These notes report only estimates from a machine-learned model of what the named methods would give, not calculations or measurements. Some random noise has been added.

The dopant segregation energy (best interface site relative to the semiconductor interior, negative if the interface is preferred) that estimated r2SCAN assigns to the S_i defect at an interface site in the TiN/SiGe(001) stack (remark: an idealized interface) is -4.2 eV.
Going by estimated r2SCAN, the interface segregation energy (lowest-energy interface site minus semiconductor bulk site) for substitutional Be at an interface site in the Nb/SiGe(110) stack (remark: an idealized interface) should be -1.4 eV.
The entry for Bi substituting for Ge located at the Ge(111)/Ru2Si (Co2Si type) boundary (remark: an idealized interface) records the estimated r2SCAN dopant segregation energy (positive if the dopant prefers the semiconductor interior to every interface site) as -1.32 eV.
In the case of the H interstitial at the junction of Ti5Si3 and SiGe(001) (remark: an idealized interface), the interface segregation energy (lowest-energy interface site minus semiconductor bulk site) from estimated r2SCAN is -1.1 eV.
In estimated r2SCAN, the solute segregation energy (energy with the dopant at its preferred interface site less that with it in the semiconductor) associated with Cd on Si(110) with one Hf atom in an interstitial position at the interface (remark: an idealized interface) is -1.7 eV.
We consider the Mg2La/Si(111) heterointerface hosting As occupying one Si site (remark: an idealized interface), for which the estimated r2SCAN interface segregation energy is -1.6 eV.
Note that the estimated r2SCAN dopant segregation energy (best interface site relative to the semiconductor interior, negative if the interface is preferred) for a substitutional As atom at the interface of Gd on SiGe(110) (remark: an idealized interface) is -1.16 eV.
The estimated r2SCAN segregation energy (negative when the best interface site is more stable than a site inside the semiconductor) for a single Be atom replacing Si at the interface of Cu3Se2 on Si(001) (remark: an idealized interface) is -1.6 eV.
As for Mg on a host lattice site at the interface of Si(001) with an overlayer of VGe2 (remark: an idealized interface), the bulk-to-interface segregation energy with estimated r2SCAN comes out at about -2.6 eV.
As for a substitutional Sn atom located at the Si(111)/CuGa2 boundary (remark: an idealized interface), the segregation energy (best interface site versus semiconductor bulk, negative values favour pile-up) with estimated r2SCAN comes out at -0.5 eV.
[estimated r2SCAN] The dopant segregation energy for the S_Si substitutional defect in the interfacial region of YH2/Si(001) (remark: an idealized interface) is -3.3 eV.
Result for an extra Cl atom between lattice sites placed at the Be-on-Ge(111) interface (remark: an idealized interface), estimated r2SCAN level, interfacial segregation energy (energy at the preferred interface site, taking the semiconductor interior as zero): -0.95 eV.
For the dopant segregation energy (best interface site relative to the semiconductor interior, negative if the interface is preferred) of an interface between W and Si(001) containing one Al atom in place of a host Si atom (remark: an idealized interface), estimated r2SCAN yields -1.38 eV.
In this work, the bulk-to-interface segregation energy for Cu at an interstitial site sitting between the Bi film and the SiGe(001) surface (remark: an idealized interface) at the estimated r2SCAN level is -0.3 eV.
Applied to Bi on the Ge sublattice sitting between the PtGe2 film and the Ge(111) surface (remark: an idealized interface), estimated r2SCAN gives the segregation energy (energy change on moving the dopant from inside the semiconductor to its most stable interface site) as -1.4 eV.
The estimated r2SCAN data give the energy of segregation (dopant at the optimal interface site minus dopant in the semiconductor) for interstitial Ag located at the Si(001)/Rh2Sb boundary (remark: an idealized interface) as about -2.38 eV.
If you need the interfacial dopant segregation energy for a substitutional As atom sitting between the Zr2Cu (relaxed from COD 1524981) film and the Si(111) surface (remark: an idealized interface), estimated r2SCAN gives -0.5 eV.
